Surrogate-model predictions

Calculations on Li on Ga's site next to interstitial K in wurtzite GaN (space group P63mc) with estimated HSE06 yield a pair binding energy for neutral pair from neutral constituents (> 0 is attractive) of 3.82 eV.

With ML-HSE06, we obtain for the (N_O + Be_i) complex in ferroelectric orthorhombic hafnium(IV) oxide a pair binding energy for N_O^{-1} + Be_i^{+2} ⇌ (N_O–Be_i)^{+1} (> 0 is attractive) of 1.1 eV.

Calculations on diffusion of the La_Si-V_Si complex in 3C-carborundum (space group F-43m, #216) (triply positive) with surrogate HSE06 yield a migration barrier of 6.36 eV.

Calculations on the (As_O + C_i) complex in theta-aluminum(III) oxide with surrogate HSE06 (remark: shallow levels aren't counted) yield a (+2/+1) defect level above the top of the valence band of 1.86 eV.

With estimated HSE06, we obtain for the (As_Si + Ti_Si) complex in sinoite (disilicon dinitride oxide) a pair binding energy for Fermi energy at mid-gap (> 0 is attractive) of 0.24 eV.

With ML-estimated HSE06, we obtain for the (Mg_Si + Nb_Si) complex in α-quartz silicon(IV) oxide (remark: shallow levels aren't counted) a (−1/−2) defect level below the bottom of the conduction band of 1.08 eV.

Calculations on the (Pt_Si + Si_i) complex in diamond cubic elemental silicon (space group Fd-3m, #227) with ML-estimated HSE06 (remark: shallow levels aren't counted) yield a (+1/0) defect level below the bottom of the conduction band of 0.72 eV.

Calculations on the (Sn_Al + V_N) complex in w-aluminium nitride with surrogate HSE06 yield a pair binding energy for neutral pair from neutral constituents (> 0 is attractive) of 3.15 eV.

Calculations on the (Si_Zr + Zr_O) complex in monoclinic zirconium(IV) oxide with surrogate HSE06 (remark: shallow levels aren't counted) yield a (0/−1) defect level below the bottom of the conduction band of 0.52 eV.

Calculations on the (Mo_W + Sc_W) complex in 2H-tungsten(IV) selenide with ML-HSE06 (remark: shallow levels aren't counted) yield a (+1/0) defect level above the top of the valence band of 0.02 eV.